BaSc2S4 (Pnma, No. 62) | ML-r²SCAN+rVV10 | heat capacity per unit mass at constant volume and 298 K: 0.449 J/(g K)